Compound & Space group & Case & Method & Remark & Acceptor level (0/-) above E_v [eV] \\
\hline
monoclinic AlAgK₂SbAs & C2/m & As vacancy defect (Vac(As)) & ML-r²SCAN with HSE06 band edges & further charges may be stable & 1.0 \\
monoclinic NbLaCa₂O₆ & Pc & Mo-for-Nb substitution (Mo(Nb)) & ML-HSE06 & further charges may be stable & 4.0 \\